Q: What does ML-DFT-r2SCAN give for K3BaAu7S6 (space group C2/m)?
A: The F_vib(600 K) is -215 meV/atom.

Task: estimate the ML-DFT-r2SCAN result for Ga₃GeO₆ (space group Ia3̄, cubic).
Answer: F_vib(200 K) 57.7 meV/atom